Estimated by a model fitted to DFT

Compound  Functional  Remark  Work of separation W_sep [J/m²]
V(100) with a NbTe4(111) overlayer  surrogate r²SCAN+rVV10  -  3.13
Ag2BaGeS4(001) with a GaGeTe(0001) overlayer  surrogate r²SCAN+rVV10  -  0.28
cubic CuI(111)A with a GaSb(111)A overlayer  surrogate r²SCAN+rVV10  -  0.53
ZnO(0001)A with a MoP(10-11) overlayer  surrogate r²SCAN+rVV10  this method failed a lab check: work of separation  2.26
P6/mmm LaZn5(0001) on Im-3m W(111)  surrogate r²SCAN+rVV10  -  3.46
FeS2(100) with a KF(100) overlayer  surrogate r²SCAN+rVV10  -  0.35
C2/c Cu6Sn5(100) on Fm-3m Pd(111)  surrogate r²SCAN+rVV10  -  3.25
TeO3(0001) with a Nb2B3(010) overlayer  surrogate r²SCAN+rVV10  this method failed a lab check: work of separation  5.75